These calculated values have been blurred a little, so none is exact

2H-MoS2 (P63/mmc), nearest-neighbour configuration of P substituting for S and one Nb atom in place of a host Mo atom by approximate HSE06 -> complex binding energy for total charge -2 -0.96 eV
monoclinic HfO2, complex of substitutional Si on the Hf sublattice and W replacing a Hf atom by approximate HSE06 -> transition level for +1/0 relative to the VBM 3.63 eV
β-Ga2O3, vacancy-mediated F_O (V_O partner) [+3] by approximate r2SCAN (remark: The guest and the vacancy have formal charges of one sign, so they may repel, and be kept together only by the definition) -> long-range migration barrier (along [0 1 0]) 1.7 eV
ZrO2, interstitial Mg atom carrying total charge +2, monoclinic by approximate r2SCAN -> energy barrier for diffusion (excluding formation) (in all three dimensions) 2.39 eV
α-quartz SiO2 (P3221), P substituting for Si in the first coordination shell of Mg on the Si sublattice by approximate HSE06 (remark: the host may rearrange around Mg_Si–P_Si(+2); the host may rearrange around Mg_Si(+1); a lower state of Mg_Si(+1) may be missing) -> complex binding energy for total charge +2 0.4 eV
wurtzite AlN (P63mc), Ti substituting for Al beside Li replacing an Al atom by approximate HSE06 -> E_C − ε(0/-1) 4.34 eV
BeO, vacancy-assisted N on O sites (with V_O) with charge +1, wurtzite by approximate r2SCAN -> diffusion barrier (within the (0 0 1) plane) 2.03 eV
hcp Ti, interstitial He by approximate r2SCAN -> migration barrier (in all three dimensions) 0.13 eV